Estimates, from a fitted model

Columns: ML-estimated bandgap [eV]; ML-estimated bulk modulus [gigapascals]; ML-estimated Debye temperature Θ_D [K]; ML-estimated heat of formation [eV/at.]
gadolinium lanthanum iron oxide Gd0.25La0.75FeO3 is 2.17 170 462 -2.8
Cr2SiMnSe6 is 1.21 45.8 238 -0.71
AlP0.74Sb0.26 is 1.86 81 429 -0.62
strontium gallium hydride SrGaH5 is 4.20 27.0 348 -0.27
Sr3PbNi0.57Cu0.43O6 is 1.48 109 346 -2.2
barium bismuth rhodium sulfide Ba2BiRhS5 is 1.10 48.2 226 -1.3
AgC5H14N2O5 (space group Pnma) is 3.70 15.4 294 -0.47
S3P2 is 3.11 13.7 226 -0.25
Ag2Sn0.52Si0.48S3 is 1.94 49.1 204 -0.40
NdClTe is 1.68 61 232 -2.1
hexagonal Ti2SN2 (space group #194) is 1.58 180 615 -1.6
yttrium aluminum nitride Y0.18Al0.82N is 4.58 171 710 -1.6
sodium holmium oxide Na3HoO6 is 3.96 57 385 -1.8
cesium silver rhodium bromide Cs2AgRhBr6 is 1.68 25.5 140 -1.2
Sr0.5Ba1.5NaIO6 is 3.53 85 369 -2.1
FeB2O3F2 is 3.99 87 555 -2.6